Values estimated by a neural network for possibly hypothetical materials:

[ML-DFT-r2SCAN] Cd3TeBr4 (#215), temp. 300 K: κL (isotopically pure) = 0.6 W/(m·K)
[ML-r2SCAN with hybrid band edges] amorphous HfZrO4 deposited on InAlAs2 (remark: a learned potential made the glass; this method failed a lab check): conduction-band offset ΔEc (HfZrO4 relative to InAlAs2) = 1.6 eV